Neural-network predictions for materials that may not exist (not first-principles results)

Tb4NbSi3C in I-43d; ML-r²SCAN; single-crystal elastic constant C12: 55 GPa
orthorhombic B₄CaSe₇ in No. 31; ML-r²SCAN; single-crystal elastic constant C12: 29 GPa
tetragonal Ag₅AuSr in No. 119; ML-r²SCAN; single-crystal elastic constant C12: 61 GPa
monoclinic AlCu₃Ni₄ in No. 12; ML-r²SCAN; single-crystal elastic constant C12: 156 GPa